Learned estimates of DFT results for known or invented materials (not calculations).

Bi3GaS6 [P2_1/c] was studied in ML-r²SCAN+rVV10, where its electron m* (∥ c) equals 0.63 m₀.